Neural-network predictions for real and hypothetical materials:

## Ca3Nb2Zn6Co3Pt10 [P3m1]
ML-DFT-r2SCAN results
ρλ product along the best axis: 22.6 ×10⁻¹⁶ Ω m²

## LuNb2Ga4 [I4/mmm]
ML-DFT-r2SCAN results
ratio of bulk modulus to shear modulus: 1.67

## Ir7Ta [Im-3m]
ML-DFT-r2SCAN results
calculated density: 19.5 g/cm3

## Y4AsTe3 [I4/mmm]
ML-r²SCAN+rVV10 results
ε_1 at 633 nm: 1.0

## La3Ni8Al [P2]
ML-DFT-r2SCAN results
Im ε_inter at ħω = 2 eV: 23.5

## V4WRh [C2/m]
ML-DFT-r2SCAN results
reflectivity for light of wavelength 550 nm: 60.8 %

## TiCo4Si3 [P4/mmm]
ML-DFT-r2SCAN results
max. atomic moment: 0.94 Bohr magnetons

## Cs5TaS4F2 [Amm2]
ML-r²SCAN+rVV10 shifted to the HSE06 gap results
static refractive index n(0): 1.80

## Er6Sc2Ge9Pd4Rh4 [Pm]
ML-DFT-r2SCAN results
CIELAB lightness L*: 74.7

## Ac2Rh3Pt [R-3m]
ML-DFT-r2SCAN results
Im ε_inter at ħω = 3 eV: 15.7

## Y8CoCu2 [C2/m]
ML-DFT-r2SCAN results
magnetisation μ_0M: 0.031 T

## KAlC4O4 [C2/c]
ML-r²SCAN shifted to the HSE06 gap results
predicted onset energy in excess of the band gap E_g: 0.032 eV